Surrogate-model predictions

surrogate HSE gives a pair made of substitutional N on the O site and a vacancy on the O sublattice in monoclinic hafnium oxide (remark: shallow levels aren't counted) a trap level Et − Ev (+/0) of 4.04 eV.
surrogate HSE predicts that a pair made of substitutional As on the O site and substitutional Ca on the Zr site in monoclinic zirconia (No. 14) (remark: shallow levels aren't counted) has a trap level Et − Ev (3+/+) of 2.25 eV.
ML-estimated HSE gives a pair made of substitutional Hf on the Al site and an interstitial K atom in sapphire (alumina) (remark: shallow levels aren't counted) a trap depth Ec − Et (2+/+) of 1.96 eV.
surrogate HSE predicts that a pair made of a vacancy on the C sublattice and an interstitial Cr atom in 4H-silicon carbide (remark: shallow levels aren't counted) has a trap level Et − Ev (3+/2+) of 0.23 eV.
estimated HSE predicts that a pair made of substitutional Be on the Ga site and a native Ga interstitial in α-gallium nitride (remark: shallow levels aren't counted) has a trap level Et − Ev (2+/0) of 2.94 eV.
surrogate HSE predicts that a pair made of substitutional Mg on the Si site and an interstitial vanadium atom in alpha-quartz silica (No. 154) has a binding energy (energy cost of separating the pair) for neutral pair from neutral constituents of 7.41 eV.